amorphous Ge63Si21Ba12Al4 oxide by ML-r2SCAN (remark: a learned potential made the glass) → static dielectric constant 7.10
I4PbSn in P4/nmm by ML-r2SCAN+rVV10 → hole mass 0.73 m_e
Hg2MgTe3 in Cmc2_1, (010) slab by ML-r2SCAN+rVV10 → ionization energy 5.54 eV
amorphous Si0.64Al0.36O1.346N0.316 by ML-r2SCAN (remark: a learned potential made the glass) → formation energy -2.56 eV/atom
amorphous 75.5HfO2–18.1BaO–6.4Ga2O3 (mol%) by ML-r2SCAN+rVV10 (remark: a learned potential made the glass) → formation energy -3.50 eV/atom
AgNbO3/Ba0.5Ca0.5SnO3 on Sr0.5Pb0.5Zr0.75Ti0.25O3(001) by an ML model of a dielectric-dependent hybrid + spin-orbit coupling (remark: this method failed a lab check) → electron barrier from the first layer into the second 0.40 eV
Ba6IrGa2 in P-62m by ML-r2SCAN → plasma frequency 1.68 eV
CdEuSn in P6_3mc, (10-10) slab by ML-r2SCAN+rVV10 → work function 2.59 eV